Predictions of a model fitted to DFT for real and hypothetical materials

Task: estimate the ML-r2SCAN+rVV10 with HSE06 band edges result for P-3m1 Nd2O2Se(0001) on P21/c Ba2TiO4(001) (remark: 4f levels left out).
Answer: valence offset (film less substrate) 1.94 eV

Q: What does ML-r2SCAN+rVV10 give for melt-quenched amorphous Nb₀.₇₈Ta₀.₂₂Ox (remark: a learned potential made the glass)?
A: The formation energy is -2.88 eV/atom.

Q: What does ML-r2SCAN+rVV10 with HSE06 band edges give for R-3m Bi(01-12) on Fm-3m ThO2(111) (remark: this method failed a lab check)?
A: The electron barrier is 2.92 eV.

Q: What does ML-r²SCAN give for trigonal IMg₂CN₂ [P3m1]?
A: The shear modulus is 16.2 GPa.

Task: estimate the ML-r²SCAN result for YCo3Ga2 [P6/mmm].
Answer: plasma frequency 3.01 eV

Task: estimate the ML-r2SCAN, quasi-harmonic to first order result for orthorhombic Sc₂WO₆ [Pmn2₁].
Answer: mean linear thermal expansion at 300 K by r2SCAN 5.5 10⁻⁶/K

Task: estimate the ML-r²SCAN result for Cs3Ca2MgGe3Bi5 [C2221].
Answer: shear modulus 9.6 GPa

Q: What does ML-r2SCAN+U and HSE06 give for orthorhombic TiTaO₄ [Cmm2]?
A: The static dielectric constant is 40.9.

Q: What does ML-HSE06 give for monoclinic SbP₉ [P2₁]?
A: The formation energy is 0.04 eV per atom.

Task: estimate the ML-HSE06 result for monoclinic TlNbOCl₄ [C2].
Answer: electronic permittivity 4.11

Q: What does ML-r2SCAN+rVV10 give for Ni (111) on monazite-structured LaPO₄ (001) (remark: this method failed a lab check)?
A: The work of separation is 0.93 J/m².

Q: What does ML-r2SCAN+rVV10 with HSE06 band edges give for Fm-3m KBr(100) on R3m ZrCl2(0001)?
A: The valence offset (film less substrate) is -2.10 eV.